compound & symmetry & theory & normal-incidence reflectivity from ε$_{∞}$ \\
\hline
tetragonal Ca$_{2}$Cu$_{2}$O$_{7}$TlY & P4/mmm, No. 123 & ML-HSE06 & 0.140 \\